These calculated values have been blurred a little, so none is exact.

For the (C_N–C_N) defect complex in GaN (gallium mononitride), the binding energy (E_F = E_v + E_g/2, > 0 is attractive) at the approximate HSE06 level of theory is about -0.2 eV.
For the n-SBH change of the S_Si defect coordinated to 6 Ti and 2 Si at site 3 in plane 1 of Si/a-Ti₀.₅₀Si₀.₅₀ junction sample 11, approximate HSE06 (Ansatz, unrelaxed, k points: 2) yields -0.1 eV.
At the approximate r2SCAN level, the partitioning energy (bulk In₀.₅Al₀.₅As minus bulk InP) for Fe in place of Al or In at the interface of In0.5Al0.5As on InP(001) (1.43×10¹⁴ per cm²) is about 0.1 eV.
The entry for the (V_Si–As_Si) defect complex in quartz (silicon(IV) oxide) (P3₂21, trigonal) records the approximate HSE06 binding energy (neutral pair from neutral constituents, > 0 is attractive) as 2.34 eV.
Using approximate HSE06, we find that the binding energy (neutral pair from neutral constituents, > 0 is attractive) for the (Ga_Ge–Al_Ge) defect complex in Ge (germanium) (remark: Al_Ge–Ga_Ge(0) may not be converged) is -0.3 eV.
In this work, the work of interfacial separation for the RuO₂ (100)/perovskite CaSnO₃ (100) interface (remark: this method failed a lab check: work of separation) at the approximate r2SCAN+rVV10 level is about 2.76 J/m2.
At the approximate r2SCAN level, the ΔE_seg (bulk Si → interface) for O_i at the Si₀.₅Ge₀.₅/Si(111) heterointerface (areal density 0.65 × 10¹⁴ cm⁻²) (remark: the alloy is an ordered stand-in) is -0.31 eV.
